Machine-learning estimates.

NbCrN deposited on AlN(0001) | ML-r2SCAN with HSE06 band edges (remark: this method failed a lab check) | Schottky barrier Φ_n: 2.95 eV
Sc deposited on 4H-SiC(0001) | ML-r2SCAN with HSE06 band edges (remark: this method failed a lab check) | Schottky barrier Φ_n: 1.34 eV
LaS deposited on SiGe(001) | ML-r2SCAN with HSE06 band edges (remark: this method failed a lab check) | Schottky barrier Φ_n: 0.76 eV
YAg deposited on AlGaN₂(101̄0) | ML-r2SCAN with HSE06 band edges (remark: this method failed a lab check) | Schottky barrier Φ_n: 1.68 eV
ZrGe₂ deposited on AlN(101̄0) | ML-r2SCAN with HSE06 band edges (remark: this method failed a lab check) | Schottky barrier Φ_n: 2.37 eV
V₂C deposited on Si(111), with interfacial Ge | ML-r2SCAN with HSE06 band edges (remark: this method failed a lab check) | Schottky barrier Φ_n: 0.48 eV
WNi₄ deposited on AlGaN₂(101̄0) | ML-r2SCAN with HSE06 band edges (remark: this method failed a lab check) | Schottky barrier Φ_n: 2.03 eV
Ru₂B₃ deposited on ZnO(0001̄) | ML-r2SCAN with HSE06 band edges (remark: this method failed a lab check) | Schottky barrier Φ_n: 0.04 eV
ScRu deposited on BeTe(001) | ML-r2SCAN with HSE06 band edges (remark: this method failed a lab check) | Schottky barrier Φ_n: 1.65 eV
CrB deposited on β-Ga₂O₃(001) | ML-r2SCAN with HSE06 band edges (remark: this method failed a lab check) | Schottky barrier Φ_n: 0.41 eV
CrB on Si(001) | ML-r2SCAN with HSE06 band edges (remark: this method failed a lab check) | Schottky barrier Φ_n: 0.57 eV
LaSn₃ deposited on AlGaN₂(0001) | ML-r2SCAN with HSE06 band edges (remark: this method failed a lab check) | Schottky barrier Φ_n: 1.63 eV